Calculated results with some random noise added

When an extra, interstitial F atom beside a B_Ge substitution in zinc-blende SiGe (an ordered alloy) is calculated with approximate HSE06 (remark: B_Ge–F_i(0) can rearrange into a lower defect; B_Ge–F_i can rearrange into a lower defect), the 0/-2 level, VBM-referenced is 1.09 eV.

We ran approximate HSE06 on a complex of P on the Si site and an extra, interstitial H atom in diamond cubic Si in Fd-3m and found that its position of the +2/0 level above the VBM is -0.16 eV.

We ran approximate HSE06 on the Ga vacancy in β-Ga2O3 (remark: the host may rearrange around v_Ga(-2); v_Ga can rearrange into a lower defect) and found that its position of the -2/-3 level above the VBM is 2.77 eV.

When Al on La's site next to Al on La's site in hexagonal La2O3 is calculated with approximate HSE06 (remark: some electrons of Al_La–Al_La(-2) may be the host's own), the ε(0/-2) − E_V is 5.03 eV.